Learned estimates of DFT results for known or invented materials (not calculations).

ML-r2SCAN+rVV10 gives the ML InSe/In(101) interface a work of separation without relaxation of 0.4 J m⁻². ML-r2SCAN+rVV10 predicts that the ML MoTe₂/WSi₂(110) interface has a work of separation without relaxation of 1.0 J m⁻². ML-r2SCAN+rVV10 predicts that the ML α-In₂Se₃ (tetrahedral In down)/Re(101̄0) interface has a work of separation without relaxation of 4.6 J m⁻². ML-r2SCAN+rVV10 gives the ML PbI₂/Sb(011̄2) interface a work of separation without relaxation of 0.2 J m⁻². ML-r2SCAN+rVV10 gives monolayer PdSe2 on Ga(010) a work of separation without relaxation of 2.4 J m⁻². ML-r2SCAN+rVV10 gives the ML MoS₂/ZrSiTe interface a work of separation without relaxation of 0.3 J m⁻². ML-r2SCAN+rVV10 gives monolayer MoS2 on Cu(110) a work of separation without relaxation of 1.1 J m⁻². ML-r2SCAN+rVV10 predicts that the ML WSe₂/Nb₂CS₂ interface has a work of separation without relaxation of 0.4 J m⁻². ML-r2SCAN+rVV10 predicts that the ML ZrSe₂/Tl(0001) interface has a work of separation without relaxation of 0.6 J m⁻². ML-r2SCAN+rVV10 predicts that the ML SnSe₂/PtTe₂ interface has a work of separation without relaxation of 0.3 J m⁻². ML-r2SCAN+rVV10 predicts that the ML WSSe (S side down)/Y(0001) interface has a work of separation without relaxation of 2.2 J m⁻². ML-r2SCAN+rVV10 gives the ML HfSe₂/Co(0001) interface a work of separation without relaxation of 1.0 J m⁻². ML-r2SCAN+rVV10 gives the ML MoSi₂N₄/RhTe₂ interface a work of separation without relaxation of 0.3 J m⁻². ML-r2SCAN+rVV10 gives monolayer HfSe2 on TaSe2 a work of separation without relaxation of 0.3 J m⁻². ML-r2SCAN+rVV10 predicts that the ML GaSe/Pd(111) interface has a work of separation without relaxation of 1.1 J m⁻². ML-r2SCAN+rVV10 gives the ML Bi₂Se₃/Co(0001) interface a work of separation without relaxation of 1.9 J m⁻². ML-r2SCAN+rVV10 predicts that the ML SnS₂/ZrC(100) interface has a work of separation without relaxation of 0.9 J m⁻². ML-r2SCAN+rVV10 gives the ML InSe/Cd(0001) interface a work of separation without relaxation of 0.4 J m⁻². ML-r2SCAN+rVV10 gives the ML SnSe₂/Ti(101̄0) interface a work of separation without relaxation of 7.4 J m⁻². ML-r2SCAN+rVV10 gives the ML h-BN/VN(100) interface a work of separation without relaxation of 0.4 J m⁻². ML-r2SCAN+rVV10 predicts that the ML arsenene/Au(100) interface has a work of separation without relaxation of 1.0 J m⁻². ML-r2SCAN+rVV10 gives the ML PtSe₂/Re(0001) interface a work of separation without relaxation of 1.7 J m⁻². ML-r2SCAN+rVV10 predicts that monolayer Sb2Te3 on Ti2CCl2 has a work of separation without relaxation of 0.2 J m⁻². ML-r2SCAN+rVV10 predicts that monolayer SnSe2 on Al(110) has a work of separation without relaxation of 6.0 J m⁻². ML-r2SCAN+rVV10 predicts that the ML GaSe/Ca₂N interface has a work of separation without relaxation of 1.5 J m⁻². ML-r2SCAN+rVV10 gives the ML MoSSe (S side down)/Ni(100) interface a work of separation without relaxation of 1.8 J m⁻². ML-r2SCAN+rVV10 gives the ML SnS₂/TiS₂ interface a work of separation without relaxation of 0.2 J m⁻². ML-r2SCAN+rVV10 gives monolayer BiOI on CoSi2(111) a work of separation without relaxation of 0.3 J m⁻². ML-r2SCAN+rVV10 predicts that the ML α-In₂Se₃ (tetrahedral In down)/Cd(101̄0) interface has a work of separation without relaxation of 0.3 J m⁻². ML-r2SCAN+rVV10 gives monolayer PtSe2 on Fe(110) a work of separation without relaxation of 1.8 J m⁻². ML-r2SCAN+rVV10 predicts that the ML h-BN/Sn(100) interface has a work of separation without relaxation of 0.3 J m⁻². ML-r2SCAN+rVV10 gives monolayer GeSe on Sb(0001) a work of separation without relaxation of 0.4 J m⁻².